# Properties predicted by machine learning for known or invented materials

compound & space group & functional & ħω_p [eV] \\
\hline
AlAg$_{2}$Cu$_{2}$ & P$\bar{3}$m1 & ML-DFT-r2SCAN & 7.7 \\